Within ML-r2SCAN with HSE06 band edges, zirconium incorporated on the yttrium sublattice (Zr_Y) in Ba2C2F3O6Y (space group Pbcn) (remark: further charges may be stable) is found to have a (0/+1) level relative to the valence band maximum of 5.31 eV.

N on O's site in Sr6Mg9Zn3Ag5O27 (space group P-1) was studied in ML-r2SCAN with HSE06 band edges (remark: further charges may be stable), where its (0/+1) level relative to the valence band maximum equals 0.73 eV.

Ti vacancy in Ti2Nb2O9 (space group P21) was studied in ML-HSE (remark: further charges may be stable), where its (0/+1) level relative to the valence band maximum equals 1.34 eV.

Niobium incorporated on the hafnium sublattice (Nb_Hf) in FHfKS2 (space group P2_1/m) was studied in ML-HSE (remark: further charges may be stable), where its (0/+1) level relative to the valence band maximum equals 1.58 eV.

Within ML-HSE, nitrogen incorporated on the oxygen sublattice (N_O) in O3ReZn (space group R32) (remark: further charges may be stable) is found to have a (0/+1) level relative to the valence band maximum of 0.25 eV.

Within ML-DD-RSH-CAM, V on Y's site in Y2Cu2O2TeSe (space group P4mm) (remark: further charges may be stable) is found to have a (0/+1) level relative to the valence band maximum of 0.01 eV.

Within ML-r2SCAN+rVV10 with HSE06 band edges, chlorine incorporated on the selenium sublattice (Cl_Se) in As2Se3 (space group P2_1/c) (remark: further charges may be stable) is found to have a (0/+1) level relative to the valence band maximum of 1.12 eV.

Aluminum incorporated on the germanium sublattice (Al_Ge) in GeLi4O4 (space group Cmcm) was studied in ML-HSE (remark: further charges may be stable), where its (0/+1) level relative to the valence band maximum equals 0.66 eV.

Dy on Hg's site in Hg3O2Cl2 (space group P21/c) was studied in ML-DD-RSH-CAM (remark: further charges may be stable; 4f levels left out), where its (0/+1) level relative to the valence band maximum equals 2.08 eV.

Within ML-r2SCAN with HSE06 band edges, niobium incorporated on the oxygen sublattice (Nb_O) in ordered Ge0.5Si0.5O2 (space group P3_121) (remark: further charges may be stable) is found to have a (0/+1) level relative to the valence band maximum of 4.02 eV.

Within ML-r2SCAN with HSE06 band edges, an arsenic-site vacancy (V_As) in AsCsNa (space group P6_3/mmc) (remark: further charges may be stable) is found to have a (0/+1) level relative to the valence band maximum of 0.73 eV.

Iodine incorporated on the tellurium sublattice (I_Te) in GeTe4Zr (space group Cmc2_1) was studied in ML-r2SCAN+rVV10 with HSE06 band edges (remark: further charges may be stable), where its (0/+1) level relative to the valence band maximum equals 0.72 eV.

Within ML-r2SCAN with HSE06 band edges, chromium incorporated on the vanadium sublattice (Cr_V) in O5V2 (space group Cc) (remark: further charges may be stable) is found to have a (0/+1) level relative to the valence band maximum of 1.72 eV.

Arsenic incorporated on the germanium sublattice (As_Ge) in α-Ge3N4 was studied in ML-DD-RSH-CAM (remark: further charges may be stable), where its (0/+1) level relative to the valence band maximum equals 3.67 eV.

Vanadium incorporated on the bismuth sublattice in half-Heusler BiDyPd was studied in ML-r2SCAN with HSE06 band edges (remark: further charges may be stable; 4f levels left out), where its (0/+1) level relative to the valence band maximum equals 0.01 eV.

Within ML-r2SCAN+rVV10 with HSE06 band edges, terbium incorporated on the mercury sublattice (Tb_Hg) in ordered Hg0.25Cd0.75Te (space group I-42m) (remark: further charges may be stable; 4f levels left out) is found to have a (0/+1) level relative to the valence band maximum of 1.14 eV.

A lithium-site vacancy (V_Li) in Li2O3Ti (space group Cmc2_1) was studied in ML-HSE (remark: further charges may be stable), where its (0/+1) level relative to the valence band maximum equals 0.68 eV.

Selenium incorporated on the antimony sublattice (Se_Sb) in Co2InSbTa2 (space group P-4m2) was studied in ML-HSE (remark: further charges may be stable), where its (0/+1) level relative to the valence band maximum equals 1.11 eV.

Within ML-r2SCAN with HSE06 band edges, interstitial oxygen (O_i) in C14H10N4O3 (space group P-1) (remark: further charges may be stable) is found to have a (0/+1) level relative to the valence band maximum of 0.40 eV.

Nb on Ti's site in Bi7ScTi6O24 (space group P1) was studied in ML-HSE (remark: further charges may be stable), where its (0/+1) level relative to the valence band maximum equals 3.34 eV.

Within ML-r2SCAN with HSE06 band edges, Sb on Sn's site in SrCaSn (space group Pnma) (remark: further charges may be stable) is found to have a (0/+1) level relative to the valence band maximum of 0.67 eV.

Cadmium in an interstitial position (Cd_i) in In2O3 (space group Ia-3) was studied in ML-r2SCAN with HSE06 band edges (remark: further charges may be stable), where its (0/+1) level relative to the valence band maximum equals 2.54 eV.

Within ML-r2SCAN with HSE06 band edges, zirconium incorporated on the yttrium sublattice (Zr_Y) in S4Y2Zn (space group Pnma) (remark: further charges may be stable) is found to have a (0/+1) level relative to the valence band maximum of 2.49 eV.

Within ML-r2SCAN with HSE06 band edges, cesium incorporated on the bismuth sublattice (Cs_Bi) in Bi2Se2Te (space group R3m) (remark: further charges may be stable) is found to have a (0/+1) level relative to the valence band maximum of 0.15 eV.

Ba on O's site in RbHSO4 (space group P21/c) was studied in ML-r2SCAN with HSE06 band edges (remark: further charges may be stable), where its (0/+1) level relative to the valence band maximum equals 4.11 eV.

Within ML-HSE, Ag vacancy in Ba2AgSb (space group Fm-3m) (remark: further charges may be stable) is found to have a (0/+1) level relative to the valence band maximum of 0.34 eV.

Sulfur incorporated on the oxygen sublattice (S_O) in novgorodovaite (Ca2(C2O4)Cl2·2H2O) was studied in ML-HSE (remark: further charges may be stable), where its (0/+1) level relative to the valence band maximum equals 1.32 eV.

Within ML-DD-RSH-CAM, nickel incorporated on the hafnium sublattice (Ni_Hf) in Bi6HfO16P2 (space group C2) (remark: further charges may be stable) is found to have a (0/+1) level relative to the valence band maximum of 0.32 eV.

Within ML-HSE, lanthanum incorporated on the oxygen sublattice (La_O) in GeNa4O4 (space group P-1) (remark: further charges may be stable) is found to have a (0/+1) level relative to the valence band maximum of 3.69 eV.

Within ML-r2SCAN with HSE06 band edges, interstitial titanium (Ti_i) in Lu4O12Ti3 (space group P-1) (remark: further charges may be stable) is found to have a (0/+1) level relative to the valence band maximum of 4.18 eV.

Interstitial O in Ti2TcO6 (space group Imm2) was studied in ML-HSE (remark: further charges may be stable), where its (0/+1) level relative to the valence band maximum equals 0.78 eV.